Machine-learning estimates, not calculations

estimated r2SCAN+rVV10 run on I-4 Zr3Te(110) on Pm-3m HoTl(100) finished: work of separation per unit area = 3.01 J m-2
estimated r2SCAN+rVV10 run on Pt (110) [Fm-3m] on top of Ca3Ti2O7 (100) [Cmc21] (remark: this method failed a lab check: work of separation) finished: work of separation per unit area = 1.56 J m-2
estimated r2SCAN+rVV10 run on P6/mmm BaAg5(10-10) on Pnnm PtGe2(010) finished: work of separation per unit area = 2.03 J m-2
estimated r2SCAN+rVV10 run on ZrTe2 (0001) [P-3m1] on top of TiS3 (10-1) [P21/m] (remark: this method failed a lab check: work of separation) finished: work of separation per unit area = 0.3 J m-2
estimated r2SCAN+rVV10 run on P4/mbm V3B2(100) on Pnma PdSi(011) finished: work of separation per unit area = 4.43 J m-2
estimated r2SCAN+rVV10 run on Fm-3m YB12(110) on P21/c Pd7Se2(001) finished: work of separation per unit area = 3.01 J m-2
estimated r2SCAN+rVV10 run on P42/mnm RuO2(100) on Ia-3 Dy2O3(110) (remark: this method failed a lab check: work of separation) finished: work of separation per unit area = 1.54 J m-2
estimated r2SCAN+rVV10 run on SrPd2 (100) [Fd-3m] on top of Cu3TaSe4 (110) [P-43m] (remark: this method failed a lab check: work of separation) finished: work of separation per unit area = 1.71 J m-2
estimated r2SCAN+rVV10 run on Ag(111) on Si-ended RuSi(111) (caesium chloride structure) (remark: this method has passed no lab check, and failed one on pairs that react) finished: interface separation energy = 2.3 J m-2
estimated r2SCAN+rVV10 run on Ta (100) [Im-3m] on top of YPtSb (100) [F-43m] (remark: this method failed a lab check: work of separation) finished: work of separation per unit area = 2.84 J m-2
estimated r2SCAN+rVV10 run on YN (100) [Fm-3m] on top of RuSi (100) [P213] finished: work of separation per unit area = 2.35 J m-2
estimated r2SCAN+rVV10 run on CsCl (100) [Pm-3m] on top of BaSnO3 (100) [Pm-3m] finished: work of separation per unit area = 0.61 J m-2
estimated r2SCAN+rVV10 run on Li3PO4 (110) (lithiophosphate structure) with a Sr (111) overlayer (remark: this method failed a lab check: a work of adhesion's change between two substrates) finished: interface separation energy = 0.42 J m-2
estimated r2SCAN+rVV10 run on Sc2Se3 (001) [Fddd] on top of Cu3VS4 (110) [P-43m] finished: work of separation per unit area = 0.92 J m-2
estimated r2SCAN+rVV10 run on ZnGeP2 (101) [I-42d] on top of MgB7 (001) [Imma] finished: work of separation per unit area = 1.96 J m-2
estimated r2SCAN+rVV10 run on ZrGe (001) [Pnma] on top of TaSe3 (001) [P21/m] finished: work of separation per unit area = 1.09 J m-2